Machine-learning estimates, not calculations

Formula & Symmetry & System & Functional & Result \\
\hline
bixbyite In2O3 & Ia-3 & empty In lattice site paired with Ga substituting for In at nearest-neighbour distance & surrogate HSE06 & reaction energy gain for Ga_In(0) + v_In(0) → Ga_In–v_In(0) 0.35 eV \\
cubic gallium arsenide & - & vanadium at an interstitial site paired with Na at an interstitial site & ML-DFT-HSE06 & association energy (Na_i⁺ + vanadium_i²⁺ -> (Na_i–vanadium_i)³⁺, > 0 is attractive) -0.44 eV \\
ferroelectric orthorhombic HfO2 & - & one W atom in place of a host Hf atom and Si substituting for Hf side by side & ML-predicted HSE06 & binding energy for Si_Hf(-2) + W_Hf(-3) → Si_Hf–W_Hf(-5) -0.41 eV \\
HfSiO4 & I41/amd & 1NN complex of the C_O substitutional defect with the Mg_Si substitutional defect & surrogate HSE06 & binding energy (positive if they attract) (C_O(-2) + Mg_Si(-2) → C_O–Mg_Si(-4)) -2.11 eV \\
4H-SiC & - & Re on the C site next to a N_i interstitial & ML-estimated HSE06 & binding energy (positive if they attract) (Re_C(+1) + N_i(0) → Re_C–N_i(+1)) 1.71 eV \\
SiGe, ordered as zinc blende (the real alloy is random) & - & substitutional C on the Si site adjacent to substitutional Sc on the Si site & ML-predicted HSE06 & binding energy with the Fermi level at mid-gap 0.24 eV \\
m-ZrO2 & - & single P atom replacing Zr directly beside F on the O sublattice & ML-predicted HSE06 & binding energy (positive if they attract) (between neutral defects) 1.75 eV \\
anatase TiO2 & I41/amd & nearest-neighbour configuration of a single Nb atom replacing Ti and Mg on the Ti sublattice & estimated HSE06 & association energy for Mg_Ti(0) + Nb_Ti(+1) → Mg_Ti–Nb_Ti(+1) 0.12 eV \\
diamond & - & nearest-neighbor pair of interstitial K and Sb replacing a C atom & ML-predicted HSE06 & E_B (neutral) 0.5 eV \\
α-Al2O3 & - & Li on Al's site next to Sn on Al's site & ML-predicted HSE06 & association energy for Li_Al(-2) + Sn_Al(-1) → Li_Al–Sn_Al(-3) -0.57 eV \\
rhombohedral LaAlO3 & - & Ag on La's site next to B on La's site & ML-estimated HSE06 & binding energy (positive if they attract) (Fermi level at the conduction band's bottom) -0.1 eV \\
wurtzite BeO & - & substitutional Be on the O sublattice paired with an extra, interstitial Cr atom & surrogate HSE06 & pair binding energy (Be_O(+2) + Cr_i(+2) → Be_O–Cr_i(+4)) -0.61 eV \\
hexagonal La2O3 & - & substitutional Mo on the La site in the first coordination shell of P substituting for O & ML-estimated HSE06 & binding energy (positive if they attract) (Mo_La(-3) + P_O(-1) → Mo_La–P_O(-4)) 0.9 eV \\
zinc-blende ZnS & F-43m & complex of substitutional tantalum on the zinc sublattice and tungsten on the zinc site & ML-estimated HSE06 & binding energy (positive if they attract) (between neutral defects) 0.65 eV \\
wurtzite GaN & P63mc & first-neighbour pair formed by an extra Li atom between lattice sites and the H interstitial & estimated HSE06 & pair binding energy for a Fermi level at the conduction band's bottom 1.02 eV \\
fluorite CeO2 & - & Cu_Ce-Ni_i complex & estimated HSE06 & binding energy (positive if they attract) (Cu_Ce(-3) + Ni_i(+1) → Cu_Ce–Ni_i(-2)) 1.85 eV \\